compound  space group  system  theory  remark  result
La6Si6AgBi3  Cmmm  -  ML-r2SCAN+rVV10  -  plasma frequency 2.52 eV
AgCuMgSiS4  Pc  substitutional Ca on the Cu site, in the growth that favours it most  ML-r2SCAN+rVV10 with HSE06 band edges  further charges may be stable  formation energy with Fermi level in mid gap 1.93 eV
Sc2SbSe(10-14) surface  R-3m  -  ML-r2SCAN+rVV10  -  surface energy 0.64 J/m2
ScPtZn2  F-43m  -  ML-r²SCAN  -  shear modulus 29.6 GPa
film of a-Mg0.9Hf0.1O1.1 on 4H-SiC  -  -  ML-r2SCAN with hybrid band edges  a learned potential made the glass; this method failed a lab check  electron barrier -0.03 eV
HfCaS3  Pnma  at 300 K  ML-r2SCAN+rVV10  -  isotopically pure lattice thermal conductivity 2.61 W/(m K)
Fe/α-Ga2O3(11-20) interface  -  -  ML-r²SCAN  -  interface energy 2.91 J/m²
HgCd2SeS2  Cmc21  substitutional Li on the Cd site, in the growth that favours it most  ML-r2SCAN+rVV10 with HSE06 band edges  further charges may be stable  formation energy with Fermi level in mid gap 0.41 eV
Ta3I3Br8F4  P3  -  ML-r²SCAN  without LO-TO splitting  top optical phonon 561 cm-1
Ba2GaNbO6  P-3m1  substitutional La on the Ba site  an ML model of the study of a defect (r2SCAN, against HSE06's band edges, with one trapped carrier's self-interaction removed)  further charges may be stable  defect's formation energy in mid-gap, under the growth that favours it -0.78 eV
Tc3Rh on a-SiO2  -  -  ML-r²SCAN  a learned potential made the glass; this method failed a lab check  effective work function 4.31 eV
Zr2Ni4Mg3  C2/m  -  ML-r²SCAN  -  plasma frequency 3.32 eV
SrTa2O4  Pbcm  substitutional Se on the O site, in the growth that favours it most  ML-r2SCAN with HSE06 band edges  further charges may be stable  formation energy with Fermi level in mid gap 1.58 eV
V6TcRu(211) surface  I4/mmm  -  ML-r²SCAN  -  work function 4.02 eV
Cs3KTc2N6  Cmc21  temperature: 300  ML-r²SCAN  -  mean lattice thermal conductivity with one isotope of each element at 300 K by the Boltzmann equation in r2SCAN 1.04 W/(m K)
InP/Al0.875Ga0.125As0.8125P0.1875 heterojunction, coherently strained to (001)-oriented GaAs  -  -  ML-HSE06+SOC  this method failed a lab check  hole barrier from the first layer into the second 0.24 eV
Ba3Sn2O7  Cmmm  substitutional F on the O site  ML-r2SCAN with HSE06 band edges  further charges may be stable  transition level above valence band (0/-1) 3.45 eV
SrTe(100) [Fm-3m] on top of CuAlS2(101) [I-42d]  -  -  ML-r2SCAN+rVV10 with HSE06 band edges  -  valence offset (film less substrate) 0.49 eV
NaZnAg(013) surface  Pnma  -  ML-r2SCAN+rVV10  -  work function 3.26 eV
single-layer GaS contacted by Zn(0001)  -  -  ML-r2SCAN+rVV10  -  unrelaxed work of separation 0.32 J/m²
Ba2Sr2Be2H7Cl4F  Pccm  -  ML-r²SCAN  -  energy of formation -1.58 eV/atom
LaScSe2  R3m  -  ML-HSE06  -  estimated band gap 0.00 eV
LiAg3Ti2Se6  P31m  -  ML-HSE06  -  estimated band gap 1.09 eV
scandium oxide  C2/m  substitutional Ti on the Sc site, in the growth that favours it most  ML-r2SCAN with HSE06 band edges  further charges may be stable  formation energy with Fermi level in mid gap -0.86 eV
La3Cu2In3  C2/m  (20-1) surface  ML-r²SCAN  -  work function 2.98 eV
CsSb(AsO4)2  I212121  -  ML-HSE06  -  electronic permittivity 2.80
GeSn2O6  Cc  at 300 K  ML-r²SCAN  -  isotopically pure lattice thermal conductivity 10.2 W/(m K)
bilayer TaFe2Te2  -  -  ML-r2SCAN+rVV10  this method failed a lab check  work of separation 0.370 J/m²
SnTe(111) [Fm-3m] on top of InSb(111)A [F-43m]  -  -  ML-r2SCAN+rVV10 with HSE06 band edges  -  valence offset (film less substrate) 0.23 eV
glassy Sn31Ga18Te51  -  -  ML-r2SCAN+rVV10  a learned potential made the glass  Young's modulus 27.8 GPa
monolayer WSi2N4 on Rh(111)  -  -  ML-r2SCAN+rVV10 with HSE06 band edges  this method failed a lab check  electron barrier 1.37 eV
RhGe on GaN(000-1)  -  -  ML-r²SCAN  -  interface energy 1.72 J/m²